Estimates for ideal, clean interfaces

ML-r2SCAN+rVV10 run on Cu(111) on Si3N4(10−10) (α-silicon nitride structure) (remark: this method failed its lab check) finished: ideal work of separation (W_sep) = 2.09 J/m^2
ML-r2SCAN+rVV10 run on germanium dioxide (100) (P42/mnm) on top of Mg3NF3(100) (Pm-3m) finished: separation work = 1.16 J/m^2
ML-r2SCAN+rVV10 run on Nb21S8(110) (I4/m) on top of aluminum nitride (10-10) (P63mc) (remark: this method failed a lab check: work of separation) finished: separation work = 2.28 J/m^2
ML-r2SCAN+rVV10 run on Zr3AlN(021) (Cmcm) on top of V3B4(001) (Immm) finished: separation work = 4.59 J/m^2
ML-r2SCAN+rVV10 run on molybdenum dioxide (100) (P42/mnm) on top of SrSi6N8(100) (Imm2) (remark: this method failed a lab check: work of separation) finished: separation work = 2.83 J/m^2
ML-r2SCAN+rVV10 run on calcium cyanamide (11-20) (R-3m) on top of boron nitride (0001) (P63/mmc) finished: separation work = 0.35 J/m^2
ML-r2SCAN+rVV10 run on Fm-3m Rh2P(110) on R-3m NaYS2(10-11) (remark: this method failed a lab check: work of separation) finished: separation work = 1.11 J/m^2
ML-r2SCAN+rVV10 run on R-3m Ge4As2Te7(0001) on R-3m BaTiF6(10-10) finished: separation work = 0.17 J/m^2